# Values estimated by a neural network for materials that may not exist (not simulated directly)

We ran ML-r²SCAN on NaGe6Sb6 (C2/m) and found that its electronic DOS at the Fermi energy is 0.310 per eV per atom.
When Mn₄Ni₄SbAs₃ (P4̄3m) is calculated with ML-r²SCAN, the electronic DOS at the Fermi energy is 0.282 per eV per atom.
We ran ML-r²SCAN on Mg₂RhIrSn₄ (Amm2) and found that its electronic DOS at the Fermi energy is 0.293 per eV per atom.
We ran ML-r2SCAN+rVV10 on La₄Sb₂N (I4/mmm) and found that its electronic DOS at the Fermi energy is 0.73 per eV per atom.
When Ta₃W₁₄In₂As (Amm2) is calculated with ML-r²SCAN, the electronic DOS at the Fermi energy is 0.375 per eV per atom.
We ran ML-r²SCAN on Ca₂RhCu (Amm2) and found that its electronic DOS at the Fermi energy is 0.329 per eV per atom.
We ran ML-r²SCAN on ZnSn6Al2 (R-3) and found that its electronic DOS at the Fermi energy is 0.318 per eV per atom.
When La2Ag3SeS2 (P2/m) is calculated with ML-r2SCAN+rVV10, the electronic DOS at the Fermi energy is 0.321 per eV per atom.
We ran ML-r2SCAN+U+rVV10 on Cs3Cr2Cl7 (I4/mmm) and found that its electronic DOS at the Fermi energy is 0.116 per eV per atom.
We ran ML-r²SCAN on Ti₃AsC₂ (P6₃/mmc) and found that its electronic DOS at the Fermi energy is 0.492 per eV per atom.
When Y₄MgSb₅ (Immm) is calculated with ML-r2SCAN+rVV10, the electronic DOS at the Fermi energy is 0.235 per eV per atom.
We ran ML-r²SCAN on LaZr₄N₆ (Cmcm) and found that its electronic DOS at the Fermi energy is 0.141 per eV per atom.
We ran ML-r²SCAN on Ta5VMo4 (P4/mmm) and found that its electronic DOS at the Fermi energy is 0.77 per eV per atom.
We ran ML-r²SCAN on Ag2CrZr2S6 (C2/m) and found that its electronic DOS at the Fermi energy is 0.271 per eV per atom.
We ran ML-r²SCAN on Zr₄WMn (Imm2) and found that its electronic DOS at the Fermi energy is 0.90 per eV per atom.
When Y₈AsP₃S₄ (R3̄m) is calculated with ML-r2SCAN+rVV10, the electronic DOS at the Fermi energy is 0.302 per eV per atom.
We ran ML-r²SCAN on Y₃Ni₄Al₇ (C2/m) and found that its electronic DOS at the Fermi energy is 0.482 per eV per atom.
We ran ML-r²SCAN on Sr₂Pt₂In₃Be (Cm) and found that its electronic DOS at the Fermi energy is 0.394 per eV per atom.
When Ba₂NiCo₃ (Fmmm) is calculated with ML-r²SCAN, the electronic DOS at the Fermi energy is 0.527 per eV per atom.
When ZrTi2 (P63/mmc) is calculated with ML-r²SCAN, the electronic DOS at the Fermi energy is 0.88 per eV per atom.
When La₆Mn₂SnGe₁₂Ir₉Pt₃ (P3m1) is calculated with ML-r²SCAN, the electronic DOS at the Fermi energy is 0.418 per eV per atom.
We ran ML-r2SCAN+rVV10 on CuMo₆Pt₆ (C2/m) and found that its electronic DOS at the Fermi energy is 0.596 per eV per atom.
We ran ML-r2SCAN+rVV10 on Mg₂In₃Bi₂Pt (P4̄2₁m) and found that its electronic DOS at the Fermi energy is 0.305 per eV per atom.
When Sc3Ru4Bi (P4/mmm) is calculated with ML-r²SCAN, the electronic DOS at the Fermi energy is 0.510 per eV per atom.